Estimates for ideal, clean interfaces

Fm-3m Au(100) on R-3 CaPdF6(11-20) by estimated r2SCAN+rVV10 (remark: this method failed a lab check: work of separation) → interfacial work of separation 1 J/m2
α-V3S(110) on tetragonal CoSn2(110) by estimated r2SCAN+rVV10 → interfacial work of separation 2.2 J/m2